{"formula": "strontium (111) coating on tantalum disilicide (0001)", "xc": "ML-r2SCAN+rVV10", "remark": "this method failed a lab check", "work of separation [J/m²]": 1.85}
{"formula": "crystalline Hf3ScOs4/amorphous zirconia, with 4.5 O/nm² at the interface", "xc": "ML-DFT-r2SCAN", "remark": "a learned potential made the glass; this method failed a lab check", "effective work function [eV]": 3.74}
{"formula": "C10H14Ni4RhN4", "sg": "C2/c", "xc": "ML-DFT-HSE06", "predicted band gap [eV]": 2.26}
{"formula": "amorphous Sb24As10S49Se17", "xc": "an ML model of a learned potential", "density [g/cm³]": 3.96}